| Compound | Space group | Case | Method | Remark | Electron affinity [eV] |
|---|---|---|---|---|---|
| KPrSiS4(10-1) surface | P2_1, monoclinic | from the bulk band edges | ML-r2SCAN+rVV10 | 4f levels left out | 2.36 |